Estimates, from a fitted model

# ML-estimated fundamental band gap [eV]; ML-estimated formation enthalpy [eV atom⁻¹]
Ga6SnSe10: 2.44 -0.73
RbAgZrSe3 [Cmcm, no. 63]: 1.16 -1.22
SrLa2MoO6: 1.01 -3.14
Sc2Te2.88S0.12: 0.58 -1.42
Rb2Li2W3SO14: 4.06 -2.18
BaGa2SnS6: 2.88 -1.16
Fe0.9Ru0.1ClO: 2.13 -1.40
AsBaNaS4: 2.89 -1.16
Zn4InAgSe6: 1.82 -0.70
Fe0.9V0.1F3: 2.93 -2.61
NaDy0.36Ho0.64Pd6O8: 0.42 -1.28
Zn1.6Ba0.4Cu2HfSe5 [C2/m, no. 12]: 1.29 -0.96
Ba4AlAgSe6: 2.65 -1.80
CeB5ClO11: 3.54 -2.56
Cs3SbBiCl9: 2.81 -1.59
Ti2Zn3CuAs2O13: 2.88 -2.04
PdCl4 [C2/c, no. 15]: 1.42 -0.40
La3Sb5S10Cl4: 2.07 -1.25
NaTa(PS3)2: 2.00 -0.72
Na6Zr3Pb5S14: 1.72 -1.26
P0.8V0.2AgI2O8: 2.35 -0.87
K4Sm3Ag3Pb3Se14: 1.17 -1.10
Ba3Ta2Zn0.3Cd0.7O9: 4.24 -3.11
Ca0.7Mg2.3N2: 3.18 -0.97
Ba2MgSe3: 3.11 -2.05
K6Ca5Nb6Cr2O26: 2.72 -2.88
Mg3PN: 1.61 -0.90
CdInSbSe: 0.63 -0.39
Zn2AgBBr2O3: 4.16 -1.59
FeYTa2O7: 2.18 -3.01
Nd1.4Y0.6O3: 4.84 -3.78
LiCa4Fe3O9: 2.20 -2.53